Estimates for ideal, clean interfaces

ZrSi (010) deposited on ScSe (100) by surrogate r2SCAN+rVV10 → work of separation 1.8 J/m2
Pb (111) deposited on ScS (100) by surrogate r2SCAN+rVV10 → work of separation 0.7 J/m2
Ti5Si4 (101) deposited on Pt2Ge (10-11) by surrogate r2SCAN+rVV10 → work of separation 4.1 J/m2
C40-structured TaSi2 (0001)–Mo (110) interface by surrogate r2SCAN+rVV10 (remark: this method has passed no lab check, and failed one on pairs that react) → work of separation 4.9 J/m2
pseudobrookite-structured Ta3N5 (110)–Bi (0001) interface by surrogate r2SCAN+rVV10 (remark: this method failed its lab check) → work of separation 0.6 J/m2
Pnnm RuP2(101) on Pnma LaLuO3(100) by surrogate r2SCAN+rVV10 → work of separation 1.3 J/m2
YIr2 (111) deposited on TiIr3 (100) by surrogate r2SCAN+rVV10 → work of separation 4.6 J/m2
YPd3 (111) deposited on Cu (111) by surrogate r2SCAN+rVV10 → work of separation 3.1 J/m2
TiN (100) deposited on Nb3Sn (100) by surrogate r2SCAN+rVV10 → work of separation 2 J/m2
P6/mmm YSi2(10-11) on Immm Sr2PdO3(101) by surrogate r2SCAN+rVV10 (remark: this method failed a lab check: work of separation) → work of separation 1.1 J/m2
TiB2 (10-12) deposited on MgCu2 (100) by surrogate r2SCAN+rVV10 → work of separation 3.2 J/m2
NbO (100) deposited on FePt (100) by surrogate r2SCAN+rVV10 → work of separation 4.1 J/m2
Si-terminated A15-structured Mo3Si (110)–Ag (001) interface by surrogate r2SCAN+rVV10 (remark: this method has passed no lab check, and failed one on pairs that react) → work of separation 2.1 J/m2
LuMg (110) deposited on MnGa (001) by surrogate r2SCAN+rVV10 → work of separation 3 J/m2
I41/amd Sn(110) on P-62m CaAgP(10-10) by surrogate r2SCAN+rVV10 (remark: this method failed a lab check: work of separation) → work of separation 1.5 J/m2
V3B4 (112) deposited on Li (100) by surrogate r2SCAN+rVV10 → work of separation 2.1 J/m2
Ni3Sn4 (001) deposited on Y2C3 (110) by surrogate r2SCAN+rVV10 → work of separation 2.2 J/m2
ThN (100) deposited on TiSi2 (021) (Cmcm) by surrogate r2SCAN+rVV10 → work of separation 2.3 J/m2
Ba2In2O5 (100) deposited on SiSe2 (010) by surrogate r2SCAN+rVV10 → work of separation 1.4 J/m2
rock salt-structured LiCl (001)–CuZn (110) interface by surrogate r2SCAN+rVV10 (remark: this method failed a lab check: a work of adhesion's change between two substrates) → work of separation 0.3 J/m2
LaOF (101) deposited on RbSmS2 (0001) by surrogate r2SCAN+rVV10 → work of separation 0.3 J/m2
Mo3B2 (110) deposited on Cr (110) by surrogate r2SCAN+rVV10 → work of separation 5.1 J/m2
YbIn (111) deposited on NbPd3 (001) by surrogate r2SCAN+rVV10 → work of separation 3 J/m2
Co2Si (101) deposited on Rh2O3 (010) by surrogate r2SCAN+rVV10 (remark: this method failed a lab check: work of separation) → work of separation 3.4 J/m2
Ba(110) on AlN(11−20) (wurtzite structure) by surrogate r2SCAN+rVV10 (remark: this method failed its lab check) → work of separation 1.2 J/m2
Fe (100) deposited on cubic C (111) by surrogate r2SCAN+rVV10 (remark: this method failed a lab check: work of separation) → work of separation 4.4 J/m2
Pm-3m PdCu3(110) on F-43m InP(110) by surrogate r2SCAN+rVV10 (remark: this method failed a lab check: work of separation) → work of separation 2.1 J/m2
ZnWO4 (110) deposited on CaBr2 (010) by surrogate r2SCAN+rVV10 → work of separation 0.7 J/m2
N-terminated δ-MoN-structured MoN (11−20)–TiN (001) interface by surrogate r2SCAN+rVV10 (remark: this method has passed no lab check, and failed one on pairs that react) → work of separation 1.6 J/m2
TiO (001) deposited on TiRu (100) by surrogate r2SCAN+rVV10 → work of separation 3.3 J/m2
YP (100) deposited on tetragonal MoO2 (100) by surrogate r2SCAN+rVV10 → work of separation 1 J/m2
IrO2 (100) deposited on NbC (100) by surrogate r2SCAN+rVV10 → work of separation 2.9 J/m2